# Approximate values from a learned model for real and hypothetical materials

ML-r2SCAN+rVV10, quasi-harmonic to first order run on La2MgTe4 (#2) finished: direction-averaged linear expansion coefficient αL(300 K) computed with the r2SCAN functional = 12.6 10⁻⁶/K
an ML model of the study of a defect (r2SCAN+rVV10, against HSE06's band edges) run on GeS (germanium(II) sulfide) (#62), gallium replacing sulfur (remark: further charges may be stable) finished: defect formation enthalpy at mid-gap EF under the growth conditions most favourable to the defect = 1.79 eV
ML-r2SCAN run on Na5(PO4)I2 (#38) finished: electron effective mass m* = 0.40 m_0
ML-r2SCAN run on amorphous Al17.6Si16.2Y2.9O63.2 (remark: a learned potential made the glass) finished: predicted gap with tail states = 4.52 eV
ML-r2SCAN run on amorphous iron-silicon-boron (81 at.% Fe, 12 at.% Si and 7 at.% B) (remark: a learned potential made the glass) finished: mass density = 7.15 g/cc
ML-r2SCAN run on Mn3Al6Ga2Ag15Au6 (#8) finished: bare plasma frequency ωpl = 4.77 eV
ML-r2SCAN run on VMo2Cr3 (#65), (110) surface finished: work function φ = 4.02 eV
ML-HSE06 run on C4H12N6O3 (#2) finished: predicted energy gap = 4.86 eV